Task: estimate the ML-r²SCAN result for Cu<sub>3</sub>Ru in contact with amorphous SiO<sub>2</sub> (remark: a learned potential made the glass).
Answer: W<sub>sep</sub> (unrelaxed) 0.53 J/m^2

Q: What does ML-r²SCAN give for Sc2Co3Zn in P63/mmc?
A: The estimated energy band gap is 0.00 eV.